All values below are estimates from a machine-learned model of what the named method would give, not calculations or measurements. Some random noise has been added.

Question: For Au at an interstitial site sitting between the Ag film and the Ge(110) surface (remark: an idealized interface), what is the dopant segregation energy (positive if the dopant prefers the semiconductor interior to every interface site) in ML-estimated DFT (r2SCAN)? Answer: -1.7 eV.
Within ML-estimated hybrid DFT (HSE06), the E_bind (positive if bound) for neutral defects for Si on O's site next to interstitial S in rhombohedral LaAlO3 (R-3c) comes to about 4.5 eV.
The table lists the ML-estimated hybrid DFT (HSE06) stepwise interstitial binding energy for vanadium at an interstitial site bound to a vacancy whose nearest neighbours include one Te in diamond-cubic Ge (Fd-3m) (remark: all defects neutral) as 2.6 eV.
Based on ML-estimated hybrid DFT (HSE06), the interstitial trapping energy (energy before capture minus energy after, neutral charge states throughout) for an extra Pd atom between lattice sites trapped by a monovacancy with two S substituted in its first shell in diamond cubic Si (No. 227) is estimated at 3.04 eV.
ML-estimated r2SCAN+rVV10 predicts the relaxed work of separation (cost per unit area of detaching the film, with the impurity on the more favourable face) for the interface between Pt(001) and BiOCl(001) containing O at a coverage of 0.90 ML (remark: this method failed a lab check: a work of adhesion's change between two substrates) to be 0.3 J m-2.
Based on ML-estimated DFT (r2SCAN), the segregation energy (negative when the best interface site is more stable than a site inside the semiconductor) for interstitial W at the buried interface of Gd3Si5-covered Ge(111) (remark: an idealized interface) is estimated at -4.0 eV.
The overall cluster binding energy (all species neutral, positive when more stable than the fully separated parts) obtained with ML-estimated hybrid DFT (HSE06) for the Bi2ZnV cluster in diamond cubic elemental silicon (Fd$\bar{3}$m, No. 227) is 5.9 eV.
As for Co(0001) on rutile-structured TiO2(101) with S at a dose of 9.3e14 cm^-2 where the two meet (remark: this method failed a lab check: a work of adhesion's change between two substrates), the interfacial work of separation (both surfaces relaxed, impurity retained by the one that binds it more strongly) with ML-estimated r2SCAN+rVV10 comes out at about 0.3 J m-2.
Question: For a single Fe interstitial at the plane of contact between a-Nb0.9Ti0.1O2.45 and SiGe(100) (remark: an idealized interface; a learned potential made the glass), what is the best-site segregation energy in ML-estimated DFT (r2SCAN)? Answer: -0.21 eV.
The ML-estimated hybrid DFT (HSE06) data give the pair binding energy (> 0 is attractive) for neutral pair from neutral constituents for the molybdenum-chromium pair (Mo_In–Cr_i) in InP as about 1.6 eV.
Property: interfacial work of separation (both surfaces relaxed, impurity retained by the one that binds it more strongly); system: the Ni(111)-on-polar orthorhombic hafnia-structured ZrO2(100) interface carrying S at an areal density of 7.8 nm^-2 (remark: not checked against measurements); ML-estimated DFT (r2SCAN) value: about 0.01 J m-2.
